Estimated by a model fitted to DFT

fluorite CeO2, substitutional Ga impurity at the Ce site paired with a substitutional Cd impurity at the Ce site / ML-estimated HSE / binding energy Eb (Cd_Ce^2- + Ga_Ce^1- -> (Cd_Ce-Ga_Ce)^3-, energy released on pairing): 0.16 eV